| Formula | Symmetry | Functional | C11 [GPa] |
|---|---|---|---|
| Co2NiAs | Fm-3m | ML-r²SCAN | 246 |
| CuMn5O7F | R3m, rhombohedral | ML-r2SCAN+U | 223 |
| Y6Mg5Ag | Cmmm, orthorhombic | ML-r²SCAN | 98 |
| LaMn2Au | P4/mmm, tetragonal | ML-r²SCAN | 106 |
| Zn4EuO(BO3)3 | Cm, monoclinic | ML-r2SCAN and HSE06 | 208 |
| YSc2S4 | Cmcm, orthorhombic | ML-r²SCAN | 164 |
| In3GaTi2O10 | P21, monoclinic | ML-r2SCAN+U and HSE06 | 321 |
| CaRu2GeC | Cmcm, orthorhombic | ML-r²SCAN | 209 |
| Ba8Sr2Au | C2/m | ML-r²SCAN | 17 |
| Cs7ZnCo5F20 | P21/c, monoclinic | ML-r2SCAN+U | 68 |
| Ir2InCo | P-3m1 | ML-r²SCAN | 364 |
| Sr8Ni4GeAs3 | R-3m, rhombohedral | ML-r²SCAN | 79 |
| Y3AuO6 | Cmmm, orthorhombic | ML-r²SCAN | 278 |
| PCdO2F | P21/m | ML-r²SCAN | 72 |
| Cu2NiSnTe4 | C2, monoclinic | ML-r²SCAN | 82 |
| La5Zn2Ca | Pbam | ML-r²SCAN | 50 |
| OPtIr2Al | I-4m2, tetragonal | ML-r²SCAN | 431 |
| Mn2Ge6Mo3Ru4 | P-62c, hexagonal | ML-r²SCAN | 308 |
| Ba3TiMo6N7 | I-4m2 | ML-r2SCAN+rVV10 | 302 |
| MgPt2Au | P4/mmm, tetragonal | ML-r²SCAN | 238 |
| Na(XeF2)3(AsF6) | P21 | ML-r2SCAN+rVV10 | 24 |
| ScZnAl2 | Cmcm, orthorhombic | ML-r²SCAN | 164 |
| GeSc3N2 | P63/mmc, hexagonal | ML-r²SCAN | 295 |
| TaSi | Pc, monoclinic | ML-r²SCAN | 339 |
| Sr3Ni8Pt | R-3m, rhombohedral | ML-r²SCAN | 162 |
| W2InGe3 | P4mm, tetragonal | ML-r²SCAN | 284 |
| InGe4S8 | R-3m | ML-r²SCAN | 107 |
| BaAl2(P2O7)2 | P-1, triclinic | ML-r²SCAN | 175 |
| KCu3N3O8F6 | C2/c, monoclinic | ML-r²SCAN | 42 |
| LaPtInAl2 | P4/nmm, tetragonal | ML-r²SCAN | 153 |
| TiCuZnIn | Pmmm | ML-r²SCAN | 159 |
| Sc2Pt4GaSi | Cmmm, orthorhombic | ML-r²SCAN | 265 |